Estimates for ideal, clean interfaces

the cubic Co₂MnSi(110)/bcc Ta(100) interface was studied in ML-estimated r2SCAN+rVV10, where its work of separation equals 4.23 J/m2.
the cubic BeSe(110)/cubic Bi₄Si₃O₁₂(110) interface was studied in ML-estimated r2SCAN+rVV10, where its work of separation equals 0.87 J/m2.
Within ML-estimated r2SCAN+rVV10, the bcc Ta(100)/tetragonal AgTaF₆(001) interface (remark: this method failed a lab check: work of separation) is found to have a work of separation of 1.74 J/m2.
Within ML-estimated r2SCAN+rVV10, the fluorite ThO₂(110)/orthorhombic Ca₃SiO(001) interface is found to have a work of separation of 1.54 J/m2.
Within ML-estimated r2SCAN+rVV10, the half-Heusler LiAlSi(100)/tetragonal CdGeAs₂(100) interface is found to have a work of separation of 1.7 J/m2.
Within ML-estimated r2SCAN+rVV10, the fcc Au(110)/trigonal Zr₅Te₆(11-20) interface is found to have a work of separation of 1.97 J/m2.
Within ML-estimated r2SCAN+rVV10, the hexagonal ZnS(10-10)/rhombohedral RbSmSe₂(0001) interface is found to have a work of separation of 0.26 J/m2.
Within ML-estimated r2SCAN+rVV10, the fcc Ag(111)/rhombohedral NdAlO₃(10-14) interface (remark: this method failed a lab check: work of separation) is found to have a work of separation of 0.81 J/m2.
Within ML-estimated r2SCAN+rVV10, the bcc V(110)/CsCl-type HoHg(110) interface is found to have a work of separation of 3.03 J/m2.
the cubic SrPd₂(110)/cubic SrTl(100) interface was studied in ML-estimated r2SCAN+rVV10, where its work of separation equals 2.26 J/m2.
Within ML-estimated r2SCAN+rVV10, the hexagonal Ta₄AlC₃(0001)/cubic CaTe(100) interface (remark: this method failed a lab check: work of separation) is found to have a work of separation of 1.31 J/m2.
Within ML-estimated r2SCAN+rVV10, the cubic ZnS(110)/orthorhombic YFeO₃(110) interface is found to have a work of separation of 0.83 J/m2.
the δ-Ni₂Si(100)/chalcopyrite AgAlTe₂(110) interface was studied in ML-estimated r2SCAN+rVV10 (remark: this method failed a lab check: work of separation), where its work of separation equals 1.66 J/m2.
Within ML-estimated r2SCAN+rVV10, the orthorhombic Y₄C₅(010)/D03 LaMg₃(100) interface is found to have a work of separation of 2.04 J/m2.
the tetragonal Ti₄O₅(101)/hexagonal Pt₂Si₃(0001) interface was studied in ML-estimated r2SCAN+rVV10, where its work of separation equals 3.59 J/m2.
Within ML-estimated r2SCAN+rVV10, Cmcm BaPd(010) on Fm-3m NbC(100) is found to have a work of separation of 1.03 J/m2.